Ag2CaS2 [P-3m1, #164]
functional: ML-DFT (r2SCAN)
electronic permittivity by r2SCAN: 6.4

Cu3NbSe4 [I-42m]
functional: ML-DFT (r2SCAN)
electronic permittivity: 10

LiNbRb2Se4 [Fddd, #70]
functional: ML-hybrid DFT (HSE06)
electronic permittivity: 4.0

CaCuFS [P4/nmm, #129]
functional: ML-DFT (r2SCAN)
electronic permittivity by r2SCAN: 5.1

Ag2GdO4Y [P-3m1, #164]
functional: ML-DFT (r2SCAN)
electronic permittivity: 4.6

CoGeIn2O6 [R3, #146]
functional: ML-DFT (r2SCAN)
electronic permittivity by r2SCAN: 4.6

AlBr6KZn [Pnma, #62]
functional: ML-r²SCAN and HSE06
electronic permittivity: 2.9

AsCs3O4 [C2221, #20]
functional: ML-HSE06, on the structure from r²SCAN
electronic permittivity in HSE06: 2.7

NiO4Te [P21/c, #14]
functional: ML-hybrid DFT (HSE06)
electronic permittivity: 4.3

As2FeMg2O8 [P-1, #2]
functional: ML-r²SCAN+U and HSE06
electronic permittivity: 3.0

Al4As11In8Sb [Pm, #6]
functional: ML-HSEsol
electronic permittivity: 10

FeYF6 [P-1]
functional: ML-hybrid DFT (HSE06)
electronic permittivity: 2.2